Machine-learning estimates, not calculations

tetragonal Nb5Si3(101) with a tetragonal TaO2(100) overlayer / surrogate r2SCAN+rVV10 / interfacial work of separation: 2.38 J/m2
B2 PrMg(100) with a L10 MnPt(101) overlayer / surrogate r2SCAN+rVV10 / interfacial work of separation: 2.84 J/m2
Pb(001) deposited on PbO(001) (litharge type) / surrogate r2SCAN+rVV10 (remark: this method failed a lab check: a work of adhesion's change between two substrates) / interfacial work of separation: 0.37 J/m2
trirutile ZnSb2O6(100) with an α-W(100) overlayer / surrogate r2SCAN+rVV10 (remark: this method failed a lab check: work of separation) / interfacial work of separation: 4.08 J/m2
pyrochlore La2Sn2O7(100) with a cubic GaP(100) overlayer / surrogate r2SCAN+rVV10 / interfacial work of separation: 3.09 J/m2
Imm2 Cu2SnTe3(101) on R-3m CaUO4(01-12) / surrogate r2SCAN+rVV10 (remark: this method failed a lab check: work of separation) / interfacial work of separation: 0.73 J/m2
Ruddlesden-Popper Ca3Ti2O7(100) with a FeB-type ZrGe(110) overlayer / surrogate r2SCAN+rVV10 (remark: this method failed a lab check: work of separation) / interfacial work of separation: 1.16 J/m2
olivine-type BeAl2O4(100) with a rhombohedral La4Ti3O12(01-12) overlayer / surrogate r2SCAN+rVV10 / interfacial work of separation: 2.38 J/m2